Estimates from a network trained on simulations for known or invented materials.

Within ML-r2SCAN+rVV10 with HSE06 band edges, SrAgP(101̄2) with a W₂C(101) overlayer (remark: this method failed a lab check) is found to have an electron Schottky barrier of 0.67 eV.
CaF₂(111) with a PdTe₂(0001) overlayer was studied in ML-r2SCAN+rVV10 with HSE06 band edges (remark: this method failed a lab check), where its electron Schottky barrier equals 4.57 eV.
Within ML-r2SCAN+rVV10 with HSE06 band edges, As₂Se₃(010) with a TiW(110) [bcc (110)] overlayer (remark: this method failed a lab check) is found to have an electron Schottky barrier of 1.25 eV.
Within ML-r2SCAN+rVV10 with HSE06 band edges, K₂S(111) with a RhTe(101̄0) overlayer (remark: this method failed a lab check) is found to have an electron Schottky barrier of 2.72 eV.
Within ML-r2SCAN+rVV10 with HSE06 band edges, MgO(100) with a hexagonal NbN(101̄0) overlayer, fit 2 (remark: this method failed a lab check) is found to have an electron Schottky barrier of 4.37 eV.
ZnTe(110) with a La₂BiO₂(103) overlayer was studied in ML-r2SCAN+rVV10 with HSE06 band edges (remark: this method failed a lab check), where its electron Schottky barrier equals 1.18 eV.
Within ML-r2SCAN+rVV10 with HSE06 band edges, Nd₂O₂S(0001) with a TiB(001) overlayer (remark: this method failed a lab check; 4f levels left out) is found to have an electron Schottky barrier of 0.75 eV.
SiC(110) (F4̄3m) with a TaB₂(101̄1) overlayer was studied in ML-r2SCAN+rVV10 with HSE06 band edges (remark: this method failed a lab check), where its electron Schottky barrier equals 0.53 eV.